Output of a DFT surrogate for materials that may not exist (not first-principles results).

With ML-r2SCAN+rVV10, we obtain for half-Heusler LiAlGe(100) covered by hexagonal nickel antimonide (10-10) (remark: this method failed a lab check) a work of separation of 1.4 J/m².